Estimates for ideal, clean interfaces

tantalum nitride (10-10) (P-6m2)/YPd3(110) (Pm-3m) stack | ML-estimated r2SCAN+rVV10 | ideal work of separation (W_sep) 2.44 J m-2
Pd3Sn(100) (Pm-3m)/silver aluminate (10-10) (P63/mmc) stack | ML-estimated r2SCAN+rVV10 (remark: this method failed a lab check: work of separation) | ideal work of separation (W_sep) 1.26 J m-2
R-3m RbDyO2(0001) on Fm-3m Rb2TeCl6(111) | ML-estimated r2SCAN+rVV10 | ideal work of separation (W_sep) 0.33 J m-2
titanium monoboride (210) (Pnma)/potassium chloride (100) (Fm-3m) stack | ML-estimated r2SCAN+rVV10 (remark: this method failed a lab check: work of separation) | ideal work of separation (W_sep) 0.73 J m-2
Ti2AlN(0001) (P63/mmc)/zirconium monosilicide (010) (Cmcm) stack | ML-estimated r2SCAN+rVV10 | ideal work of separation (W_sep) 4.56 J m-2
yttrium monosilicide (010) (Cmcm)/scandium trialuminide (110) (Pm-3m) stack | ML-estimated r2SCAN+rVV10 | ideal work of separation (W_sep) 2.3 J m-2
tin(101) (I41/amd)/molybdenum diphosphide (111) (Cmc21) stack | ML-estimated r2SCAN+rVV10 | ideal work of separation (W_sep) 1.54 J m-2
P-62m Pd2Si(10-10) on Im-3m Nb(110) | ML-estimated r2SCAN+rVV10 | ideal work of separation (W_sep) 4.04 J m-2
Im-3m Nb(110) on Fd-3m ZnGa2O4(100) | ML-estimated r2SCAN+rVV10 (remark: this method failed a lab check: work of separation) | ideal work of separation (W_sep) 3.52 J m-2
Ti4O5(101) (I4/m)/tungsten diselenide (0001) (P63/mmc) stack | ML-estimated r2SCAN+rVV10 (remark: this method failed a lab check: work of separation) | ideal work of separation (W_sep) 1.07 J m-2
Si3Ge(110) (P-4m2) [diamond structure (100)]/strontium tungstate (001) (I41/a) stack | ML-estimated r2SCAN+rVV10 | ideal work of separation (W_sep) 1.36 J m-2
gallium phosphide (110) (F-43m)/lithium peroxide (11-20) (P63/mmc) stack | ML-estimated r2SCAN+rVV10 | ideal work of separation (W_sep) 0.76 J m-2
P63/mmc VP(10-10) on P-421m AgYTe2(001) | ML-estimated r2SCAN+rVV10 (remark: this method failed a lab check: work of separation) | ideal work of separation (W_sep) 0.79 J m-2
hafnium monosilicide (111)/lead(001) interface | ML-estimated r2SCAN+rVV10 (remark: this method has passed no lab check, and failed one on pairs that react) | separation work 1.36 J m-2
ErMg(111) (Pm-3m)/magnesium(0001) (P63/mmc) stack | ML-estimated r2SCAN+rVV10 | ideal work of separation (W_sep) 1.71 J m-2
platinum monogermanide (001) (Pnma)/YAg(110) (Pm-3m) stack | ML-estimated r2SCAN+rVV10 | ideal work of separation (W_sep) 2.6 J m-2